# Surrogate-model predictions (not first-principles results)

ML-r²SCAN+rVV10 shifted to the HSE06 gap gives C₈H₈Cl₂NiN₄O₈ (C2/c, no. 15) a predicted absorption onset energy minus bandgap of 0.140 eV.
ML-r²SCAN+U shifted to the HSE06 gap gives NiPtRh2O6 (R3) a predicted absorption onset energy minus bandgap of 0.117 eV.
ML-r²SCAN+U shifted to the HSE06 gap predicts that Y₂CoAlO₆ (P2₁/c, no. 14) has a predicted absorption onset energy minus bandgap of 0.134 eV.
ML-r²SCAN+U shifted to the HSE06 gap predicts that BaCu(CO₃)F₂ (P6₃, no. 173) has a predicted absorption onset energy minus bandgap of 0.064 eV.